Rough figures, taken from calculations and perturbed at random

crystal & symmetry & case & functional & remark & result \\
\hline
beta-silicon nitride & - & boron atom occupying a silicon lattice site neighboring a magnesium atom occupying a silicon lattice site & approximate HSE06 & the host may rearrange around B_Si–Mg_Si(+1) & complex binding energy ($\mathrm{B_{Si}}^{0}$ + $\mathrm{Mg_{Si}}^{0}$ + h⁺ -> ($\mathrm{B_{Si}}$–$\mathrm{Mg_{Si}}$)$^{+1}$, isolated defects minus complex) 1.58 eV \\
c-indium oxide & - & molybdenum atom occupying an indium lattice site neighboring hydrogen in an interstitial position & approximate HSE06 & - & complex binding energy (E$_F$ at the CBM, isolated defects minus complex) -0.14 eV \\
silicon & - & substitutional tin impurity neighboring hydrogen in an interstitial position & approximate HSE06 & - & complex binding energy (neutral defects, isolated defects minus complex) -0.15 eV \\
cubic yttrium oxide & Ia$\bar{3}$ & hafnium atom occupying an yttrium lattice site neighboring an oxygen interstitial & approximate HSE06 & - & complex binding energy ($\mathrm{Hf_{Y}}^{+1}$ + $\mathrm{O_{i}}^{+1}$ -> ($\mathrm{Hf_{Y}}$–$\mathrm{O_{i}}$)$^{+2}$, isolated defects minus complex) 0 eV \\
monoclinic IGZO & P2/m & fluorine atom occupying an oxygen lattice site neighboring fluorine in an interstitial position, chemically ordered alloy & approximate HSE06 & F_i can rearrange into a lower defect & complex binding energy (E$_F$ at the VBM, isolated defects minus complex) 0.42 eV \\
beta-gallium oxide & - & carbon atom occupying an oxygen lattice site neighboring a germanium atom occupying a gallium lattice site & approximate HSE06 & - & complex binding energy (neutral defects, isolated defects minus complex) 1.71 eV \\
gallium phosphide & - & sulfur atom occupying a phosphorus lattice site neighboring hydrogen in an interstitial position & approximate HSE06 & - & complex binding energy ($\mathrm{S_{P}}^{+1}$ + $\mathrm{H_{i}}^{+1}$ -> ($\mathrm{S_{P}}$–$\mathrm{H_{i}}$)$^{+2}$, isolated defects minus complex) -0.45 eV \\
monoclinic hafnium oxide & - & tantalum atom occupying a hafnium lattice site neighboring hydrogen in an interstitial position & approximate HSE06 & - & complex binding energy ($\mathrm{Ta_{Hf}}^{+1}$ + $\mathrm{H_{i}}^{+1}$ -> ($\mathrm{Ta_{Hf}}$–$\mathrm{H_{i}}$)$^{+2}$, isolated defects minus complex) -0.54 eV \\
gallium nitride & - & cadmium atom occupying a gallium lattice site neighboring a zinc atom occupying a gallium lattice site & approximate HSE06 & - & complex binding energy ($\mathrm{Cd_{Ga}}^{0}$ + $\mathrm{Zn_{Ga}}^{0}$ -> ($\mathrm{Cd_{Ga}}$–$\mathrm{Zn_{Ga}}$)$^{0}$, isolated defects minus complex) 0.54 eV \\
wurtzite ZnO & P63mc & Cl on O's site next to Mg on Zn's site & approximate HSE06 & - & complex binding energy (E$_F$ at the VBM, isolated defects minus complex) -0.08 eV \\
4H-silicon carbide & P6$_3$mc & chlorine atom occupying a carbon lattice site neighboring a gallium atom occupying a silicon lattice site & approximate HSE06 & - & complex binding energy ($\mathrm{Cl_{C}}^{+2}$ + $\mathrm{Ga_{Si}}^{-1}$ -> ($\mathrm{Cl_{C}}$–$\mathrm{Ga_{Si}}$)$^{+1}$, isolated defects minus complex) 1.7 eV \\
monoclinic ZrO2 & P21/c & interstitial H next to interstitial O & approximate HSE06 & - & complex binding energy ($\mathrm{H_{i}}^{+1}$ + $\mathrm{O_{i}}^{0}$ -> ($\mathrm{H_{i}}$–$\mathrm{O_{i}}$)$^{+1}$, isolated defects minus complex) -0.11 eV \\
zinc selenide & - & aluminum atom occupying a zinc lattice site neighboring an indium atom occupying a zinc lattice site & approximate HSE06 & - & complex binding energy (neutral defects, isolated defects minus complex) 0.25 eV \\
alpha-tin monoxide & - & gallium atom occupying a tin lattice site neighboring a gallium atom occupying a tin lattice site & approximate HSE06 & - & complex binding energy (neutral defects, isolated defects minus complex) 1.15 eV \\
zircon-type hafnium silicate & - & silicon antisite on the hafnium site neighboring an yttrium atom occupying a hafnium lattice site & approximate HSE06 & - & complex binding energy (E$_F$ at the CBM, isolated defects minus complex) -0.47 eV \\
2H-molybdenum disulfide & - & oxygen atom occupying a sulfur lattice site neighboring a titanium atom occupying a molybdenum lattice site & approximate HSE06 & - & complex binding energy ($\mathrm{O_{S}}^{0}$ + $\mathrm{Ti_{Mo}}^{-1}$ -> ($\mathrm{O_{S}}$–$\mathrm{Ti_{Mo}}$)$^{-1}$, isolated defects minus complex) 0.62 eV \\
cadmium telluride & - & gallium atom occupying a cadmium lattice site neighboring an indium atom occupying a cadmium lattice site & approximate HSE06 & - & complex binding energy ($\mathrm{Ga_{Cd}}^{+1}$ + $\mathrm{In_{Cd}}^{+1}$ + 2 e⁻ -> ($\mathrm{Ga_{Cd}}$–$\mathrm{In_{Cd}}$)$^{0}$, isolated defects minus complex) 0.03 eV \\
indium phosphide & - & cadmium atom occupying an indium lattice site neighboring an indium vacancy & approximate HSE06 & Cd_In–v_In can rearrange into a lower defect; v_In can rearrange into a lower defect & complex binding energy (E$_F$ at the CBM, isolated defects minus complex) -0.58 eV \\
rhombohedral lanthanum aluminate & R$\bar{3}$c & silicon atom occupying an aluminum lattice site neighboring an aluminum vacancy & approximate HSE06 & the host may rearrange around Si_Al–v_Al(0) & complex binding energy (neutral defects, isolated defects minus complex) 4.63 eV \\
alpha-alumina & R$\bar{3}$c & chlorine atom occupying an oxygen lattice site neighboring an oxygen interstitial & approximate HSE06 & - & complex binding energy ($\mathrm{Cl_{O}}^{+1}$ + $\mathrm{O_{i}}^{0}$ -> ($\mathrm{Cl_{O}}$–$\mathrm{O_{i}}$)$^{+1}$, isolated defects minus complex) 0.74 eV \\
α-quartz SiO2 & P3221 & C on O's site next to a vacancy of O & approximate HSE06 & C_O–v_O(-1) has rearranged away from the named sites & complex binding energy ($\mathrm{C_{O}}^{-1}$ + $\mathrm{V_{O}}^{0}$ -> ($\mathrm{C_{O}}$–$\mathrm{V_{O}}$)$^{-1}$, isolated defects minus complex) 1.73 eV \\
zinc telluride & - & zinc divacancy & approximate HSE06 & v_Zn–v_Zn can rearrange into a lower defect & complex binding energy ($\mathrm{V_{Zn}}^{-2}$ + $\mathrm{V_{Zn}}^{-2}$ -> ($\mathrm{V_{Zn}}$–$\mathrm{V_{Zn}}$)$^{-4}$, isolated defects minus complex) -1.33 eV \\
ZrSiO4 & I41/amd & F on O's site next to La on Zr's site & approximate HSE06 & - & complex binding energy ($\mathrm{F_{O}}^{+1}$ + $\mathrm{La_{Zr}}^{-1}$ -> ($\mathrm{F_{O}}$–$\mathrm{La_{Zr}}$)$^{0}$, isolated defects minus complex) 0.22 eV \\
aluminum nitride & - & zinc atom occupying an aluminum lattice site neighboring a nitrogen vacancy & approximate HSE06 & - & complex binding energy ($\mathrm{Zn_{Al}}^{-1}$ + $\mathrm{V_{N}}^{-1}$ -> ($\mathrm{Zn_{Al}}$–$\mathrm{V_{N}}$)$^{-2}$, isolated defects minus complex) -0.15 eV \\
magnesium oxide & - & lithium atom occupying a magnesium lattice site neighboring a titanium atom occupying a magnesium lattice site & approximate HSE06 & - & complex binding energy ($\mathrm{Li_{Mg}}^{-1}$ + $\mathrm{Ti_{Mg}}^{+2}$ -> ($\mathrm{Li_{Mg}}$–$\mathrm{Ti_{Mg}}$)$^{+1}$, isolated defects minus complex) 1.09 eV \\
HfZrO4 & Pc & Si on Hf's site next to interstitial O, an ordered alloy & approximate HSE06 & - & complex binding energy (neutral defects, isolated defects minus complex) 0.95 eV \\
rutile TiO2 & P42/mnm & interstitial H next to interstitial H & approximate HSE06 & sensitive to the host's soft mode & complex binding energy (Fermi level at the host's own trapped hole's level, isolated defects minus complex) -0.12 eV \\
gallium arsenide & - & copper atom occupying a gallium lattice site neighboring an arsenic vacancy & approximate HSE06 & v_As can rearrange into a lower defect & complex binding energy ($\mathrm{Cu_{Ga}}^{-2}$ + $\mathrm{V_{As}}^{+1}$ -> ($\mathrm{Cu_{Ga}}$–$\mathrm{V_{As}}$)$^{-1}$, isolated defects minus complex) 1.39 eV \\
CuAu-I ordered InGaAs$_2$ & P$\bar{4}$m2 & sulfur atom occupying an arsenic lattice site neighboring an indium vacancy, chemically ordered alloy & approximate HSE06 & v_In can rearrange into a lower defect & complex binding energy ($\mathrm{S_{As}}^{+1}$ + $\mathrm{V_{In}}^{-2}$ + e⁻ -> ($\mathrm{S_{As}}$–$\mathrm{V_{In}}$)$^{-2}$, isolated defects minus complex) 0.96 eV \\
sinoite (disilicon dinitride oxide) & - & nitrogen vacancy neighboring hydrogen in an interstitial position & approximate HSE06 & v_N–H_i can rearrange into a lower defect; v_N can rearrange into a lower defect & complex binding energy ($\mathrm{V_{N}}^{-1}$ + $\mathrm{H_{i}}^{-1}$ -> ($\mathrm{V_{N}}$–$\mathrm{H_{i}}$)$^{-2}$, isolated defects minus complex) 0.47 eV \\
cubic boron arsenide & F$\bar{4}$3m & beryllium atom occupying a boron lattice site neighboring a silicon atom occupying an arsenic lattice site & approximate HSE06 & - & complex binding energy (E$_F$ at the VBM, isolated defects minus complex) 0.05 eV \\
zinc-blende SiGe & F-43m & vacancy of Si next to interstitial O, an ordered alloy & approximate HSE06 & v_Si–O_i(-2) can rearrange into a lower defect & complex binding energy (E$_F$ at the CBM, isolated defects minus complex) 1.19 eV \\